Estimated by a model fitted to DFT

Formula, Functional, Remark, Work of separation [J/m²]
TiN(001) on Mo-ended Mo3Si(001) (A15 structure), surrogate r²SCAN+rVV10, "this method has passed no lab check, and failed one on pairs that react", 2.37
Fm-3m Au(110) on P-3m1 Ni2In3(01-11), surrogate r²SCAN+rVV10, -, 2.25